# Estimates from a network trained on simulations for possibly hypothetical materials (not calculations)

We ran ML-HSE06 on a learned potential's paths on Sc vacancy migration in NbScO4 [P2/c, #13] (ion charge: 3, path: the easiest) and found that its migration barrier is 2.3 eV.

We ran ML-r2SCAN+rVV10 on CdNa6F6Cl2 [Fm-3m, #225] and found that its hole mass is 7 m_e.